Approximate values from a learned model (not calculations):

- CsGdGeS4 (space group P21): ML-r²SCAN+rVV10 and HSE06 largest thickness-shear coupling k² 0.4 %